Estimated by a model fitted to DFT

surrogate r²SCAN+rVV10 run on hexagonal Ru(10-11)/cubic V3Ge(110) stack finished: work of separation (WoS) = 5.77 J/m²
surrogate r²SCAN+rVV10 run on α-Pt2Si(100)/tetragonal TiAl(101) stack finished: work of separation (WoS) = 3.66 J/m²